Calculated results with some random noise added

{"compound": "monoclinic HfO2", "system": "substitutional N on the O site adjacent to Ca substituting for Hf", "method": "approximate HSE06", "remark": "the host may rearrange around Ca_Hf(0); the host may rearrange around N_O(+3)", "reaction energy gain for Ca_Hf(0) + N_O(+3) → Ca_Hf–N_O(+3) [eV]": 2.44}